Estimates, from a fitted model

# ML-estimated Young's modulus E [GPa]; ML-estimated melting point [K]; ML-estimated atomic volume [Å³]; ML-estimated bulk modulus [GPa]; ML-estimated Debye temperature θ_D [K]
PbSbS3 = 41.1 910 25 33.4 191
Ho3As = 89 1900 26 60 220
BaHf2Ni4Pt4 = 181 1800 16.3 154 264
Yb0.62Gd1.38O3 = 165 2600 15.1 139 373
TiZrCPr = 120 1800 19.7 89 315
Hf0.2Ti0.8 = 116 1800 18.6 102 304
RbBi4Te6 = 40.6 900 35 30.5 147
YAu2C2 = 112 1500 15.7 111 239
Nb1.5Mn1.5 (P63/mmc, hexagonal) = 228 2000 14.4 163 425
Ti0.78W0.22C = 504 3200 10.3 275 796
ZrTi4S4N = 201 2100 15.0 137 512
Ti0.2Nb0.8C (Fm-3m) = 498 3500 10.9 288 817
CrSn0.15Ga0.85Fe2 = 187 1400 12.5 159 415
Ni0.3Pt0.7 = 226 1700 13.9 252 291
NaH2ClO (Pm-3m, cubic) = 30.8 590 13.6 23.2 335
Hf0.27Zr0.73C0.96 = 408 3700 13.1 225 652